ML estimates for real and hypothetical materials

Ca-Ni compound CaNi (Pnma), (1 0 1) facet by ML-r2SCAN meta-GGA -> surface energy σ 0.75 J m⁻²
Sc-Cu-Al compound ScCu24Al7 (Pm-3m), (1 1 1) facet by ML-r2SCAN meta-GGA -> surface energy σ 1.58 J m⁻²
Lu-Pd-Ga compound LuPdGa (Pnma), (1 0 0) facet by ML-RPBE -> surface energy σ 1.24 J m⁻²
HfZr2Ge (hafnium zirconium germanide) (P42/n), (1 0 0) facet by ML-DFT (PBEsol) -> surface energy σ 1.99 J m⁻²
Cu2SnGa (P63/mmc), (10-12) surface by ML-DFT (PBEsol) -> surface energy σ 0.91 J m⁻²
GeSi2S4 (R3m), (11-20) facet by ML-r2SCAN+rVV10 -> surface energy σ 0.62 J m⁻²
Mn-In compound Mn3In (P63/mmc), (10-11) facet by ML-r2SCAN meta-GGA -> surface energy σ 1.29 J m⁻²
Pb2PSe2 (P-3m1), (0001) facet by ML-r2SCAN+rVV10 -> surface energy σ 0.18 J m⁻²